Estimated by a model fitted to DFT

Q: What does ML-r2SCAN+rVV10 give for the Cu (111)/ZrO2 (210) (polar orthorhombic hafnia structure) interface (remark: this method failed a lab check: a work of adhesion's change between two substrates)?
A: The interfacial work of separation is 1.12 J/m^2.

Q: What does ML-r2SCAN+rVV10 give for the Mg (0001)/MoN (0001) (δ-MoN type) interface (remark: this method has passed no lab check, and failed one on pairs that react)?
A: The interfacial work of separation is 3.05 J/m^2.

Task: estimate the ML-r2SCAN+rVV10 result for the Ca (111)/B-terminated AlB2 (0001) (aluminium diboride type) interface (remark: this method has passed no lab check, and failed one on pairs that react).
Answer: interfacial work of separation 3.09 J/m^2

Task: estimate the ML-r2SCAN+rVV10 result for tetragonal NbP (001) on a rutile-type RuO2 (100) substrate.
Answer: interfacial work of separation 4.06 J/m^2

Task: estimate the ML-r2SCAN+rVV10 result for tetragonal ZrAl3 (001) on a rhombohedral CaCN2 (01-12) substrate (remark: this method failed a lab check: work of separation).
Answer: interfacial work of separation 0.59 J/m^2

Q: What does ML-r2SCAN+rVV10 give for Pm-3m Ti3AlC(111) on Cmcm SrSn(010)?
A: The interfacial work of separation is 1.56 J/m^2.

Task: estimate the ML-r2SCAN+rVV10 result for bct In (101) on a SiC (110) (F-43m) substrate (remark: this method failed a lab check: work of separation).
Answer: interfacial work of separation 1.73 J/m^2

Q: What does ML-r2SCAN+rVV10 give for P63/mmc V2AlC(0001) on P42/mnm GeO2(101) (remark: this method failed a lab check: work of separation)?
A: The interfacial work of separation is 4.64 J/m^2.

Q: What does ML-r2SCAN+rVV10 give for α-BaCu2Se2 (001) on a B3 AlSb (110) substrate?
A: The interfacial work of separation is 0.97 J/m^2.

Task: estimate the ML-r2SCAN+rVV10 result for orthorhombic perovskite GdGaO3 (001) on an orthorhombic AlGaN2 (100) [wurtzite (11-20)] substrate.
Answer: interfacial work of separation 2.59 J/m^2

Task: estimate the ML-r2SCAN+rVV10 result for hexagonal MoSe2 (0001) on an orthorhombic BiInO3 (100) substrate.
Answer: interfacial work of separation 0.39 J/m^2

Task: estimate the ML-r2SCAN+rVV10 result for tetragonal Nb5Si3 (100) on a monoclinic Ta2O5 (111) substrate (remark: this method failed a lab check: work of separation).
Answer: interfacial work of separation 2.22 J/m^2

Q: What does ML-r2SCAN+rVV10 give for Pnma TiB(101) on Imma SiB3(110) (remark: this method failed a lab check: work of separation)?
A: The interfacial work of separation is 4.62 J/m^2.

Q: What does ML-r2SCAN+rVV10 give for the Al (001)/MoC (10−11) (tungsten carbide type) interface (remark: this method has passed no lab check, and failed one on pairs that react)?
A: The interfacial work of separation is 3.36 J/m^2.

Task: estimate the ML-r2SCAN+rVV10 result for tetragonal Nb3B2 (111) on a yellow TlI (111) substrate (remark: this method failed a lab check: work of separation).
Answer: interfacial work of separation 1.56 J/m^2

Task: estimate the ML-r2SCAN+rVV10 result for Pt3Sn(111) on N-ended Ti3AlN(001) (antiperovskite structure) (remark: this method has passed no lab check, and failed one on pairs that react).
Answer: interfacial work of separation 3.38 J/m^2